Surrogate-model predictions

Calculations on Pnma Ni2Si(001) on I4/mmm TiGa3(112) with ML-estimated r2SCAN+rVV10 yield a separation work of 3.19 J m-2.